Surrogate-model predictions

surrogate r2SCAN+rVV10 predicts that the orthorhombic Pd7Se4(100)/orthorhombic CaTiO3(010) interface (remark: this method failed a lab check: work of separation) has a work of separation of 1.05 J/m².
surrogate r2SCAN+rVV10 gives the cubic HfMo2(100)/orthorhombic ZnAs(100) interface (remark: this method failed a lab check: work of separation) a work of separation of 3.54 J/m².
surrogate r2SCAN+rVV10 predicts that the hexagonal CuS(0001)/cubic NaH(100) interface (remark: this method failed a lab check: work of separation) has a work of separation of 0.87 J/m².
surrogate r2SCAN+rVV10 gives the tetragonal FePt(100)/orthorhombic V2C(111) interface a work of separation of 4.89 J/m².
surrogate r2SCAN+rVV10 predicts that the hexagonal CuScO2(11-20)/cubic CsCl(100) interface has a work of separation of 0.64 J/m².
surrogate r2SCAN+rVV10 predicts that the hexagonal LaZn5(0001)/cubic NaCl(110) interface (remark: this method failed a lab check: work of separation) has a work of separation of 0.59 J/m².
surrogate r2SCAN+rVV10 predicts that the orthorhombic BaTiO3(010)/orthorhombic ScAlN2(100) [wurtzite (11-20)] interface has a work of separation of 2.04 J/m².
surrogate r2SCAN+rVV10 predicts that Pm-3m LaMg(111) on Pm-3m YZn(111) has a work of separation of 2.2 J/m².
surrogate r2SCAN+rVV10 predicts that the cubic TmIn3(110)/orthorhombic Pd3Te2(010) interface has a work of separation of 2.3 J/m².
surrogate r2SCAN+rVV10 gives Fd-3m ZnAl2S4(100) on Fm-3m KI(100) a work of separation of 0.29 J/m².
surrogate r2SCAN+rVV10 predicts that the cubic HfPdSn(110)/cubic CaF2(110) interface has a work of separation of 0.99 J/m².
surrogate r2SCAN+rVV10 gives P6/mmm LaCu2(10-10) on P63/mmc YSF(10-10) (remark: this method failed a lab check: work of separation) a work of separation of 0.9 J/m².
surrogate r2SCAN+rVV10 predicts that Pm-3m YB6(111) on Fm-3m Ag(111) has a work of separation of 1.65 J/m².
surrogate r2SCAN+rVV10 gives Fm-3m YSe(100) on I4/mmm ZrH2(101) a work of separation of 1.04 J/m².
surrogate r2SCAN+rVV10 predicts that the orthorhombic PtO2(010)/cubic SrTiO3(110) interface has a work of separation of 2.1 J/m².
surrogate r2SCAN+rVV10 predicts that the W(110) [Im-3m]/cubic RbBr(110) interface (remark: this method failed a lab check: work of separation) has a work of separation of 0.47 J/m².
surrogate r2SCAN+rVV10 predicts that R-3m Y2C(0001) on Cmce KO(111) (remark: this method failed a lab check: work of separation) has a work of separation of 0.3 J/m².
surrogate r2SCAN+rVV10 gives the TiSi2(001) [Fddd]/rhombohedral Bi2Te2S(0001) interface (remark: this method failed a lab check: work of separation) a work of separation of 0.7 J/m².
surrogate r2SCAN+rVV10 gives Fd-3m ZrMo2(111) on P-3m1 TiSe2(0001) a work of separation of 2.4 J/m².
surrogate r2SCAN+rVV10 predicts that R-3m PtCoO2(0001) on P63/mcm Nb5N6(10-10) has a work of separation of 5.66 J/m².
surrogate r2SCAN+rVV10 gives Pm-3n Mo3Ge(100) on I4/mmm Sr4P2O(001) (remark: this method failed a lab check: work of separation) a work of separation of 2.24 J/m².
surrogate r2SCAN+rVV10 gives the trigonal ZrTe2(0001)/trigonal HfTe2(0001) interface a work of separation of 0.35 J/m².
surrogate r2SCAN+rVV10 gives the cubic Na(111)/cubic Cu(100) interface a work of separation of 1.23 J/m².
surrogate r2SCAN+rVV10 gives the interface between Mg(0001) and rhenium diboride-type ReB2(10−10) (remark: this method has passed no lab check, and failed one on pairs that react) a work of separation of 3.05 J/m².
surrogate r2SCAN+rVV10 predicts that the tetragonal Sr2TiO4(001)/cubic BaZrO3(100) interface has a work of separation of 1.15 J/m².
surrogate r2SCAN+rVV10 predicts that the hexagonal MoTe2(0001)/orthorhombic FeSe2(010) interface has a work of separation of 0.34 J/m².
surrogate r2SCAN+rVV10 gives the trigonal Ta2N(0001)/tetragonal BaO2(001) interface (remark: this method failed a lab check: work of separation) a work of separation of 6.13 J/m².
surrogate r2SCAN+rVV10 gives the hexagonal NdGa2(10-12)/orthorhombic BeO2H2(011) interface (remark: this method failed a lab check: work of separation) a work of separation of 1.19 J/m².
surrogate r2SCAN+rVV10 predicts that R-3m SrNiF6(11-20) on Cccm SrGa2Te4(110) has a work of separation of 1.07 J/m².
surrogate r2SCAN+rVV10 predicts that Fm-3m Co2MnGa(110) on I-42d CuInSe2(110) (remark: this method failed a lab check: work of separation) has a work of separation of 1.83 J/m².
surrogate r2SCAN+rVV10 gives Pm-3m TbHg(100) on I-4 ZnAl2Te4(100) (remark: this method failed a lab check: work of separation) a work of separation of 1.7 J/m².
surrogate r2SCAN+rVV10 predicts that the cubic TiN(100)/cubic Nb(100) interface has a work of separation of 2.81 J/m².